Surrogate-model predictions

We ran estimated r2SCAN+rVV10 on YGa₂ (101̄1)/Pd₇Se₄ (110) and found that its work of separation is 2.55 J/m². We ran estimated r2SCAN+rVV10 on LaZn₅ (101̄0)/Co₂B (110) and found that its work of separation is 3.91 J/m². We ran estimated r2SCAN+rVV10 on FeSn (202̄1)/Rh (100) and found that its work of separation is 3.68 J/m². We ran estimated r2SCAN+rVV10 on the Sb (0001)/N-terminated TaN (101̄2) (tungsten carbide type) interface (remark: this method has passed no lab check, and failed one on pairs that react) and found that its work of separation is 0.53 J/m².